Q: What does ML-r2SCAN give for the (0001) surface of Ta2Mn3Ir (R-3m)?
A: The mean tensile surface stress (τ_11 + τ_22)/2 is 1.57 N/m.

Q: What does ML-r2SCAN give for SrSn₅P₂W₂O₂₀ (#3)?
A: The Debye velocity is 2.85 km/s.

Task: estimate the ML-r²SCAN+rVV10 with HSE06 band edges result for ThP(100) on a Sb₂S₃(100) substrate (remark: this method failed a lab check).
Answer: hole injection barrier 1.59 eV

Task: estimate the ML-r2SCAN result for Zn₄ScBa (#65).
Answer: reflectance dip wavelength 492 nm

Task: estimate the ML-r²SCAN+rVV10 result for FeYP (#129).
Answer: interconnect figure of merit ρλ 50.1 ×10⁻¹⁶ Ω m²

Task: estimate the ML-r²SCAN+rVV10 result for P-6m2 WN(10-12) on R-3m PtCoO2(01-12).
Answer: ΔΦ (WN relative to PtCoO₂) -0.71 eV

Q: What does ML-r2SCAN give for MoMnK₂N₄ (#82)?
A: The Debye temperature T_D is 376 K.

Task: estimate the ML-r2SCAN result for Cu₂Pt₈Pd (#12).
Answer: rms band velocity at the Fermi level 2.49 ×10⁵ m/s

Task: estimate the ML-r²SCAN+U result for Nb₂TiTa₂BO₁₂ (#107).
Answer: predicted slope of E_g versus the natural logarithm of volume 1.97 eV

Task: estimate the ML-r2SCAN result for Mg9Ni3Ag3BO15 (P-43m).
Answer: isochoric specific heat capacity (298 K) 0.603 J g⁻¹ K⁻¹

Q: What does ML-r2SCAN give for TlGeBr₃ (#62)?
A: The predicted direct gap E_g^dir is 2.52 eV.

Q: What does ML-r2SCAN give for WAlN₃ (#6)?
A: The calculated density is 6.25 g/cc.